ML-r2SCAN with HSE06 band edges gives a ZrRuSi/c-BN (110) Schottky junction (remark: this method failed a lab check) an n-type Schottky barrier height of 3.05 eV.

ML-r2SCAN with HSE06 band edges gives a Nb₃Rh/β-Ga₂O₃ (010) Schottky junction (remark: this method failed a lab check) an n-type Schottky barrier height of 0.26 eV.